Properties predicted by machine learning for possibly hypothetical materials (not first-principles results).

GdScS3 in No. 62, (201)-oriented surface, from the bulk band edges by ML-r2SCAN → ionization potential (IP) 6.08 eV